Q: What does ML-HSE06 + spin-orbit coupling give for InxGa1−xAs (x = 0.5)/AlxGa1−xAs (x = 0.875), coherently strained to (001)-oriented GaAs (remark: this method failed a lab check)?
A: The valence band step from the second layer to the first layer is 0.67 eV.

Q: What does ML-HSE06 + spin-orbit coupling give for GaAs1−xSbx (x = 0.1875)/Al0.375Ga0.625As0.4375Sb0.5625, coherently strained to (001)-oriented Al0.5Ga0.5As0.25Sb0.75 (remark: this method failed a lab check)?
A: The valence band step from the second layer to the first layer is 0.11 eV.

Q: What does ML-HSE06 + spin-orbit coupling give for Si1−xGex (x = 0.21875)/Si, coherently strained to (001)-oriented Si0.5Ge0.5 (remark: this method failed a lab check)?
A: The valence band step from the second layer to the first layer is 0.11 eV.

Task: estimate the ML-HSE06 + spin-orbit coupling result for InAs/InSb, coherently strained to (001)-oriented CdTe (remark: this method failed a lab check).
Answer: valence band step from the second layer to the first layer -0.36 eV

Task: estimate the ML-HSE06 + spin-orbit coupling result for GaAs/InxAl1−xAs (x = 0.6875), coherently strained to (001)-oriented In0.375Ga0.625As (remark: this method failed a lab check).
Answer: valence band step from the second layer to the first layer 0.17 eV

Q: What does ML-HSE06 + spin-orbit coupling give for In0.4375Ga0.5625As0.1875P0.8125/In0.375Ga0.625As0.875P0.125 on GaAs(001) (remark: this method failed a lab check)?
A: The valence band step from the second layer to the first layer is -0.43 eV.

Q: What does ML-HSE06 + spin-orbit coupling give for GaAs1−xSbx (x = 0.625)/In0.6875Al0.25Ga0.0625As0.5P0.5, coherently strained to (001)-oriented AlAs0.375Sb0.625 (remark: this method failed a lab check)?
A: The valence band step from the second layer to the first layer is 0.69 eV.

Task: estimate the ML-HSE06 + spin-orbit coupling result for Si1−xGex (x = 0.96875)/ZnxMg1−xSe (x = 0.75), coherently strained to (001)-oriented Si0.5Ge0.5 (remark: this method failed a lab check).
Answer: valence band step from the second layer to the first layer 1.69 eV